Learned estimates of DFT results for materials that may not exist

Calculations on SiO₂/HfO₂ (amorphous, dipole layer: Y oxide, cation dose: 10.9×10¹⁴/cm²) with ML-r2SCAN (remark: a learned potential made the glass; this method failed a lab check; the HfO2 is largely crystalline) yield a threshold shift of -0.389 V.
With ML-r2SCAN, we obtain for Ba3Sn4HgPt2 (Pm) a plasma frequency of 3.28 eV.
Calculations on CdCl₈Tl₆ (R-3) with ML-r²SCAN+rVV10 yield an electron effective mass of 0.94 m_e.
Calculations on ErRbS₂ (R-3m) with ML-r2SCAN yield a mean lattice thermal conductivity with one isotope of each element at 300 K by the Boltzmann equation in r2SCAN of 4.4 W/(m K).
Calculations on BiLaO₂Se (P2₁) with ML-r2SCAN yield a hole mass of 1.43 m_e.
With ML-r2SCAN, we obtain for Ir₃Ti₂Zr (P4/mmm) a shear modulus of 89 GPa.
Calculations on ordered Na₀.₅Li₀.₅YS₂ (Imma) with ML-r²SCAN+rVV10 yield an electron effective mass of 0.51 m_e.
Calculations on CoO₅PTlZn (P-1) (temp. 300 K) with ML-r²SCAN+U yield an isotopically pure lattice thermal conductivity of 0.89 W/(m K).
Calculations on RuTe₂Zr₆ (P-62m) with ML-r2SCAN yield a resistivity at 300 K of 66 μΩ cm.
Calculations on a (010)-oriented surface of ordered Sr₂Sn₀.₁₂₅Ge₀.₈₇₅O₄ (P1) with ML-r2SCAN yield a surface energy of 0.85 J/m2.
With ML-r2SCAN, we obtain for Au₂CdS₄Sn (C2/m) a shear modulus of 17.1 GPa.
With ML-r²SCAN+U, we obtain for CuNb₁₈O₃₆Ti₅ (P1) a shear modulus of 65 GPa.
With ML-r2SCAN, we obtain for GaN₆Ta₃ (P-1) an electron effective mass of 0.82 m_e.
Calculations on a two-layer VTe₂ slab with ML-r²SCAN+rVV10 (remark: this method failed a lab check) yield a work of separation of 0.361 J/m².
With ML-r²SCAN+rVV10, we obtain for amorphous Si45Sn36In19 oxide (remark: a learned potential made the glass) a formation energy of -2.26 eV/atom.
Calculations on Fm-3m Pt(111) on R-3m NaInSe2(10-14) with ML-r²SCAN+rVV10 (remark: this method failed a lab check) yield a work of separation of 1.51 J/m².
With an ML model of a dielectric-dependent hybrid + SOC, we obtain for PbSn0.5Ti0.5O3/YAl0.5Lu0.5O3 on LaScO3(001) (remark: this method failed a lab check) an electron barrier from the first layer into the second of 2.97 eV.
Calculations on YScO₃/LaSc₀.₅Al₀.₅O₃, coherently strained to (001)-oriented KNbO₃ with an ML model of a dielectric-dependent hybrid + SOC (remark: this method failed a lab check) yield a hole barrier from the first layer into the second of 0.01 eV.
With ML-r2SCAN, we obtain for Au₂CdTm (Fm-3m) a bulk modulus of 108 GPa.
With ML-r²SCAN+U+rVV10, we obtain for Ni(CO3)(O2) (P1) a hole mass of 14.6 m_e.
Calculations on Rh(110)/1L-WSSe (Se side down) with ML-r²SCAN+rVV10 yield a unrelaxed work of separation of 1.41 J/m².
With ML-r²SCAN+rVV10 with HSE06 band edges, we obtain for S vacancy in CsRbSnTeS2 (C2/m) (in the growth that favours it most) (remark: further charges may be stable) a formation energy with Fermi level in mid gap of 0.70 eV.
Calculations on V in Al at 800 K with ML-r2SCAN yield a free energy of segregation to grain boundaries of -0.22 eV.
With ML-r²SCAN+rVV10, we obtain for As₂₁Ge₂₀Sb₅₅Sn₄ glass (remark: a learned potential made the glass) a density of 5.85 g/cm³.